Surrogate-model predictions

[ML-estimated r2SCAN+rVV10] PtP₂ (100) on CrN (100): work of separation (WoS) = 1.4 J/m^2
[ML-estimated r2SCAN+rVV10] Ir₂Si (010) on Ir (100): work of separation (WoS) = 5.1 J/m^2
[ML-estimated r2SCAN+rVV10] Cu₃Al (100) on CrSb (10-10): work of separation (WoS) = 1.7 J/m^2
[ML-estimated r2SCAN+rVV10] AlTi₄N₃ (0001) on Mo (111): work of separation (WoS) = 4.4 J/m^2